Estimates, from a fitted model

# ML-estimated lattice constant c [Å]; ML-estimated thermal conductivity k [W/(m K)]; ML-estimated Young's modulus [GPa]
Sm$_{2}$MoO$_{2}$ (I4/mmm, no. 139) | 10.0 3.7 166
Ti0.94As0.06O2 (P42/mnm) | 5.0 5.5 273
CuAu3S2 (P-3m1) | 7.3 1.3 23.2
DySc$_{2}$Cu$_{9}$ (P6$_{3}$/mmc, no. 194) | 9.1 34 121
Mo4TcCo3 (I4/mcm) | 7.8 18 267
K6Na2MnH24Mo6O36 (R-3m) | 12.2 1.4 33.5
BaHo$_{2}$CuS$_{5}$ (P4/mbm, no. 127) | 9.0 1.2 88
Dion–Jacobson layered perovskite RbLaNb$_{2}$O$_{7}$ (P4/mmm, no. 123) | 16.2 1.6 126
MgNb$_{2}$B (P6$_{3}$/mmc, no. 194) | 10.3 34 198
LiTmEuH2O2 (I4/mmm) | 11.3 3.1 113
LaPt$_{4}$Bi (P6/mmm, no. 191) | 5.6 11 134
Ba3TbIr2O9 (P63/mmc) | 14.2 1.7 124
Ca$_{2}$RuS$_{4}$ (I4/mmm, no. 139) | 9.3 1.8 67
BaAgSb$_{2}$Os (I4/mmm, no. 139) | 11.7 2.7 77
Ga$_{4}$Br$_{7}$ (R-3m, no. 166) | 20.0 1.8 17.3
CaZr2P3O12 (R-3c) | 16.8 3.9 128
Ba$_{3}$P$_{7}$ (R3, no. 146) | 10.1 1.4 56
TmB2Pt2C (I4/mmm, tetragonal) | 10.2 15 225
KBeCl$_{3}$ (I4/mcm, no. 140) | 8.7 1.2 19.3
CsBC$_{2}$O$_{6}$ (I4$_{1}$/acd, no. 142) | 13.1 1.7 47.3
Ba2CoK2(SeS)2 (I4/mmm) | 18.4 1.0 45.3
(CH$_{3}$NH$_{3}$)$_{3}$P$_{2}$Cl$_{9}$ (P6$_{3}$/mmc, no. 194) | 10.1 1.2 14.1
V$_{7}$Hf$_{3}$ (P6$_{3}$/mmc, no. 194) | 7.7 13 80
PbSn$_{0.26}$Ti$_{0.74}$O$_{3}$ (P4mm, no. 99) | 5.7 1.7 111